Estimated by a model fitted to DFT

When the S_Ge-Sr_Ge pair in diamond-cubic Ge is calculated with surrogate HSE06, the association energy for S_Ge(+1) + Sr_Ge(-1) → S_Ge–Sr_Ge(0) is 2.17 eV.

When the P_O-V_Hf pair in monoclinic HfO2 is calculated with estimated HSE06, the energy lowering upon pairing, P_O(+3) + v_Hf(-4) → P_O–v_Hf(-1) is 5.5 eV.

We ran ML-predicted HSE06 on the nearest-neighbour pair of As at a site normally held by Si and Li at an interstitial site in α-quartz SiO2 and found that its fixed-charge binding energy (q = +1) is 0.31 eV.

When an interstitial Cr atom as a nearest neighbour of O at an interstitial site in zinc-blende InP is calculated with estimated HSE06, the binding energy in the neutral charge state is 0.37 eV.

When the 1NN complex of Ba substituting for Zr with S at a site normally held by O in monoclinic ZrO2 is calculated with estimated HSE06, the binding energy with the Fermi level at the conduction band's bottom is 0.53 eV.

When substitutional Hf on the Al site as a nearest neighbour of an extra Co atom between lattice sites in theta-Al2O3 in C2/m is calculated with surrogate HSE06, the E_B (neutral) is 1.22 eV.

When Sn on the In site next to a Li_i interstitial in crystalline InGaZnO4, with Ga and Zn ordered in rows is calculated with ML-predicted HSE06, the neutral binding energy is -0.39 eV.

We ran ML-estimated HSE06 on carbon replacing an aluminum atom next to a Co_i interstitial in rhombohedral LaAlO3 and found that its pair binding energy for a Fermi level at the conduction band's bottom is 2.43 eV.

When C on the S sublattice paired with one Lu atom in place of a host Mo atom at nearest-neighbour distance in 2H-MoS2 in P63/mmc is calculated with estimated HSE06, the binding energy for C_S(0) + Lu_Mo(-1) + h⁺ → C_S–Lu_Mo(0) is 0.62 eV.

We ran ML-HSE06 on a nearest-neighbor pair of an O atom at an interstitial site and a Be atom occupying a C site in diamond (C) and found that its binding energy for Be_C(0) + O_i(0) → Be_C–O_i(0) is 3.89 eV.

When the 1NN complex of a single Na atom replacing Al with Zr substituting for Al in wurtzite AlN in P63mc is calculated with ML-predicted HSE06, the binding energy of the 0 complex is 0.81 eV.

When substitutional Li on the Cd site immediately neighbouring an extra Na atom between lattice sites in zinc-blende CdTe is calculated with ML-HSE06, the stabilization energy of the pair in Li_Cd(-1) + Na_i(+1) → Li_Cd–Na_i(0) is 0.44 eV.